Surrogate-model predictions for possibly hypothetical materials:

With ML-r2SCAN with HSE06 band edges, we obtain for a molybdenum atom occupying an arsenic lattice site in AsO4Sc in I4_1/amd, tetragonal (remark: further charges may be stable) a (0/+) thermodynamic transition level above the valence band edge of 4.24 eV. Calculations on zirconium vacancy hopping in CO6Zr2 in P-1, triclinic (ion charge: 1, path: the easiest) with ML-HSE06 on a learned potential's paths yield a diffusion barrier of 2.59 eV.